Machine-learning estimates, not calculations

{"formula": "baddeleyite (zirconium dioxide)", "case": "nearest-neighbor In_Zr–Al_Zr pair", "xc": "ML-predicted HSE06", "binding energy Eb for Al_Zr (q = +1) + In_Zr (q = 0) -> (Al_Zr-In_Zr) (q = +1) (> 0 is attractive) [eV]": 1.46}
{"formula": "zinc-blende ZnSe", "sg": "F-43m", "case": "F on Se's site next to Ti on Zn's site", "xc": "surrogate HSE06", "binding energy Eb for F_Se (q = +1) + Ti_Zn (q = +1) -> (F_Se-Ti_Zn) (q = +2) (> 0 is attractive) [eV]": -0.09}
{"formula": "tetragonal rutile tin dioxide", "case": "nearest-neighbor Na_i–Ta_Sn pair", "xc": "ML-predicted HSE06", "binding energy Eb for neutral defects (> 0 is attractive) [eV]": -0.28}
{"formula": "ordered Hf0.5Zr0.5O2", "sg": "Pc, #7", "case": "nearest-neighbor Mn_Zr–B_Zr pair, ordered arrangement of the alloy atoms", "xc": "estimated HSE06", "binding energy Eb for B_Zr (q = +1) + Mn_Zr (q = +2) -> (B_Zr-Mn_Zr) (q = +3) (> 0 is attractive) [eV]": 0.67}